Output of a DFT surrogate:

Calculations on Cu3H2Br2Cl2O2 in P21/c with ML-r²SCAN+U yield a predicted band gap of 1.20 eV.

Calculations on Zr2Ta2NiMoO11 in Pmn21 with ML-r²SCAN+U yield a predicted band gap of 1.27 eV.